compound	symmetry	theory	result
Zr4Ho4Tb2Ge2O21	#227	ML-r2SCAN	high-frequency dielectric constant 4.36
ZnWO4(010) with a RbCl(110) overlayer	-	ML-r2SCAN+rVV10 with HSE06 band edges	valence band offset (RbCl relative to ZnWO4) -0.01 eV